Approximate values from a learned model:

Within ML-r²SCAN with HSE06 band edges, $\mathrm{F_{Se}}$ in rhombohedral CdGa$_{4}$As$_{4}$Se (R3m, no. 160) (remark: further charges may be stable) is found to have an acceptor ionization energy (0/−1) of 0.83 eV.